Values estimated by a neural network for known or invented materials (not first-principles results):

Be3ZnHg4S8 (P-4m2) by ML-r2SCAN+rVV10 -> predicted E_g^dir (with SOC) 1.32 eV
Rb6SrBr8 (R-3) by ML-HSE -> predicted E_g^dir (with SOC) 5.28 eV
Rb3K3HgF8 (R-3m) by ML-HSE -> predicted E_g^dir (with SOC) 5.08 eV
CsCuSe₃ (C2/c) by ML-r2SCAN+rVV10 -> predicted E_g^dir (with SOC) 0.99 eV
K₆Na₂Si₇SbAs₇ (P2₁/m) by ML-HSE -> predicted E_g^dir (with SOC) 1.86 eV
Ca₃InSe₄Br (P3̄m1) by ML-HSE -> predicted E_g^dir (with SOC) 2.10 eV
KNa₂AsO₄ (I4̄2m) by ML-HSE -> predicted E_g^dir (with SOC) 5.63 eV
Cu₂MgSiSe₂S₂ (Fmm2) by ML-GW (G0W0@r2SCAN) -> predicted E_g^dir (with SOC) 2.18 eV
potassium hexafluorotantalate (R3̄) by ML-r²SCAN -> predicted E_g^dir (with SOC) 7.07 eV
TiRhZn (F4̄3m) by ML-GW (G0W0@r2SCAN) -> predicted E_g^dir (with SOC) 0.88 eV
Ba₂Bi₂O₅ (Pnma) by ML-HSE -> predicted E_g^dir (with SOC) 3.10 eV
PoSeS (C2/m) by ML-HSE -> predicted E_g^dir (with SOC) 0.76 eV